crystal & symmetry & case & method & remark & acceptor ionization energy (−/0) [eV] \\
\hline
Cu2MgSiSeS3 & Cm & Ge on Si's site & ML-r2SCAN with HSE06 band edges & further charges may be stable & 2.23 \\
tetragonal Ca$_2$GeSb$_4$S$_{10}$ & P4$_2$/mbc, tetragonal & B$_\text{Ge}$ & ML-r2SCAN+rVV10 with HSE06 band edges & further charges may be stable & 0.13 \\
tetragonal BeNa$_2$GeS$_4$ & I-4, tetragonal & Ni$_\text{Ge}$ & ML-r2SCAN with HSE06 band edges & further charges may be stable & 1.45 \\
tetragonal CdCuLiSiTe$_4$ & I-4, tetragonal & v$_\text{Cu}$ & ML-r2SCAN+rVV10 with HSE06 band edges & further charges may be stable & 0.08 \\
monoclinic MgSiAsP & Cc, monoclinic & v$_\text{As}$ & ML-r2SCAN with HSE06 band edges & further charges may be stable & 1.17 \\
trigonal ordered MgAl$_{1.5}$In$_{0.5}$Se$_4$ & P-3, trigonal & Se$_\text{In}$ & ML-r2SCAN+rVV10 with HSE06 band edges & further charges may be stable & 1.12 \\
orthorhombic NaSbS$_3$ & Pnma, orthorhombic & Zr$_\text{Sb}$ & ML-r2SCAN+rVV10 with HSE06 band edges & further charges may be stable & 1.32 \\
AlN & P63mc & Ti on Al's site & ML-HSE06 & further charges may be stable & 5.04 \\